Estimates, from a fitted model

Columns: ML-estimated mean atomic volume [Å³]; ML-estimated thermal conductivity [W/mK]; ML-estimated melting point [kelvin]
Ti(SbO4)F = 12.6 3.70 1442
Bi14CrBr16 = 33 0.494 589
P4/nmm FeCrClO4 = 15.6 3.30 946
Fe3C9Cu2O9 = 15.0 5.4 1000
Ca2H21N15V4 = 9.2 2.83 764
Ce4RuGa = 27 0.92 980
NaMg13 = 24 64 797
NdBIr3 = 15.1 15.4 2068